A (001)-oriented surface of Na₂LiTaNb₂H₆O₁₂ (P2₁) was studied in ML-r2SCAN+rVV10, where its ionization energy equals 6.71 eV.
A neutral missing antimony atom in K₂Sb₄S₇ (C2/c) (μ_Sb at the Sb-rich limit) was studied in ML-r2SCAN+rVV10, where its formation energy equals 2.11 eV.
K5AsO (C2/m) was studied in ML-r2SCAN+rVV10, where its predicted band gap equals 0.55 eV.
Within ML-HSE06, a zirconium-for-gadolinium substitution in Gd₃CuSiS₇ (P6₃) (remark: further charges may be stable) is found to have a transition level above valence band (+1/0) of 1.97 eV.
V2W2GaB4 (C2/m) was studied in ML-r2SCAN, where its bulk modulus equals 274 GPa.
Ba₄Ca₉In₂Pt₃Au₈ (P4/mmm) was studied in ML-r2SCAN, where its shear modulus equals 18.0 GPa.
the purple plague (111)/monolayer molybdenum diselenide junction was studied in ML-r2SCAN+rVV10, where its unrelaxed work of separation equals 0.61 J/m².
Within ML-r2SCAN and r2SCAN+rVV10, the rubidium zinc plutonium telluride RbZnPuTe₃ (Cmcm) is found to have an electronic permittivity of 6.60.
amorphous Zn38W38Ge14Ga10 oxide was studied in ML-r2SCAN with HSE06's shift (remark: a learned potential made the glass; this method failed a lab check), where its predicted Tauc gap equals 4.23 eV.
Within ML-r2SCAN+U and HSE06, the barium iron chromium oxide Ba₂FeCrO₅ (Pbam) is found to have a static dielectric constant of 17.3.
Within ML-PBEsol, a (041)-oriented surface of potassium copper germanide KCu₅Ge₃ (Cmcm) is found to have a surface energy of 0.88 J/m².
Within ML-r2SCAN, Sr₄GaON₃ (Pbca) is found to have a formation energy of -1.24 eV per atom.
Within ML-r2SCAN+rVV10, the (30-31) surface of La2Mg10Ga4PdPt (P63/m) is found to have a work function of 3.57 eV.
CsCaCr2Te2S6 (Pmn21) was studied in ML-HSE06, where its predicted band gap equals 0.92 eV.
La₁₄VCu₂B₇Te₁₀ (Fmm2) was studied in ML-r2SCAN+rVV10, quasi-harmonic to first order, where its mean linear thermal expansion at 300 K by r2SCAN equals 10.2 10⁻⁶/K.
A scandium-for-calcium substitution in calcium hafnium sulfide Ca₂HfS₄ (Pbam) was studied in ML-HSE06 (remark: further charges may be stable), where its transition level above valence band (+1/0) equals 2.37 eV.